Machine-learning estimates for real and hypothetical materials

Ni3 Ru1(114) surface (space group No. 139)
functional: ML-RPBE
RPBE adsorption energy of H: -0.48 eV

LaZn3Ga2 (space group C2/m), (010) surface
functional: ML-RPBE
RPBE adsorption energy of H: -0.18 eV

Au8 In3 La1(100) surface (space group No. 12)
functional: ML-RPBE
RPBE adsorption energy of O: 0.27 eV

C3 N1 Nb3 Zr1(401) surface (space group No. 12)
functional: an ML model of the study of adsorption in HSE06 (starting from r²SCAN's structures)
adsorption energy E_ads of CH3 calculated with the HSE06 hybrid functional: 0.66 eV

ScGeSe (space group P4/nmm), (001) surface
functional: ML-RPBE
RPBE adsorption energy of H: 0.42 eV

Pd3SP3Te2 (space group Pbcn), (010) surface
functional: ML-r2SCAN meta-GGA
meta-GGA (r2SCAN) adsorption energy for *H: -0.14 eV

Ni2NSn (space group Fm-3m), (110) surface
functional: ML-RPBE
RPBE adsorption energy of O: 0.73 eV

Mo1 Pt3 S8 Sb2 Se8 Ta3(11-20) surface (space group No. 160)
functional: ML-r2SCAN meta-GGA
CO adsorption energy (r2SCAN): -1.43 eV